Surrogate-model predictions

[estimated r2SCAN+rVV10] Pm-3n Nb3Te(110) deposited on Pbca HfO2(010) (remark: this method failed a lab check: work of separation): work per unit area to separate the interface into two free surfaces = 2.46 J/m²
[estimated r2SCAN+rVV10] Im-3m Fe(100) deposited on I-4m2 KGa3(112) (remark: this method failed a lab check: work of separation): work per unit area to separate the interface into two free surfaces = 2.28 J/m²
[estimated r2SCAN+rVV10] Fm-3m Co(111) deposited on F-43m ZnS(111)A (remark: this method failed a lab check: work of separation): work per unit area to separate the interface into two free surfaces = 1.54 J/m²
[estimated r2SCAN+rVV10] Fm-3m Th(111) deposited on P4/nmm ZrS(001): work per unit area to separate the interface into two free surfaces = 1.57 J/m²